A fitted model's guesses for possibly hypothetical materials (not calculations)

Q: What does ML-r²SCAN+rVV10 with HSE06 band edges give for the Pd (100)–single-layer BiOI interface (remark: this method failed a lab check)?
A: The Schottky barrier to the conduction band is -0.2 eV.